Values estimated by a neural network for known or invented materials (not simulated directly):

[ML-r²SCAN+rVV10] AgSbTe2 [I-42d, #122], Ag/Sb site exchange, charge: 0: E_f (close antisite pair) = 0.6 eV
[ML-DFT-r2SCAN] SiPt [Pmma], Pt and Si on each other's sites, charge: 0: E_f (close antisite pair) = 2.2 eV
[ML-DFT-r2SCAN] Zn2Ge3O8 [Pmn21], Zn and O on each other's sites, charge: 0: E_f (close antisite pair) = 8.3 eV
[ML-DFT-r2SCAN] Mg6GaV8 [Fm-3m], Ga and Mg on each other's sites, charge: 0: E_f (close antisite pair) = 0.5 eV
[ML-DFT-r2SCAN] YScGe2 [Amm2, #38], Sc/Y site exchange, charge: 0: E_f (close antisite pair) = 0.2 eV
[ML-DFT-r2SCAN] Tm2Pd2In [P4/mbm, #127], Pd/In site exchange, charge: 0: E_f (close antisite pair) = 1.6 eV
[ML-r²SCAN+rVV10] GdBiTe3 [R3m, #160], Bi/Te site exchange, charge: 0: E_f (close antisite pair) = 0.7 eV
[ML-DFT-r2SCAN] CaSiF6 [P-31c, #163], Si/Ca site exchange, charge: 0: E_f (close antisite pair) = 5.8 eV
[ML-DFT-r2SCAN] Cu3Ge [P6_3cm, #185], Ge/Cu site exchange, charge: 0: E_f (close antisite pair) = 1.1 eV
[ML-DFT-r2SCAN] ZnAl2SnO6 [P-1, #2], Sn/Al site exchange, charge: 0: E_f (close antisite pair) = 0.7 eV
[ML-DFT-r2SCAN] CuN4H12I4 [C2/m, #12], Cu/N site exchange, charge: 0: E_f (close antisite pair) = 2.5 eV
[ML-DFT-r2SCAN] Al3V [Cmcm], Al and V on each other's sites, charge: 0: E_f (close antisite pair) = 1.8 eV
[ML-DFT-r2SCAN] MnRh3 [Pm-3m, #221], Mn/Rh site exchange, charge: 0: E_f (close antisite pair) = 0.5 eV
[ML-DFT-r2SCAN] La2AlSi [Pmc21], Si and Al on each other's sites, charge: 0: E_f (close antisite pair) = 0.2 eV
[ML-DFT-r2SCAN] CaPtSn [Pnma, #62], Pt/Sn site exchange, charge: 0: E_f (close antisite pair) = 1.8 eV
[ML-r²SCAN+rVV10] NaHgAlCl6 [C2, #5], Al/Hg site exchange, charge: 0: E_f (close antisite pair) = 0.8 eV